Estimated by a model fitted to DFT

Compound; Symmetry; System; Theory; Result
Al2O3; -; Nb interstitial in the +2 charge state, corundum; ML-estimated HSE06; rate-limiting migration barrier 2.99 eV
SiC; F-43m; migration of interstitial Co, 3C, charge +3; ML-estimated HSE06; long-range migration barrier 3.59 eV
monoclinic HfO2; -; interstitial Li next to interstitial N; ML-predicted HSE06; binding energy (positive if they attract) (Li_i(+1) + N_i(+2) → Li_i–N_i(+3)) -0.17 eV
wurtzite GaN; -; substitutional Si on the N sublattice next to a vacant Ga site; estimated HSE06; binding energy for all-neutral constituents 4.69 eV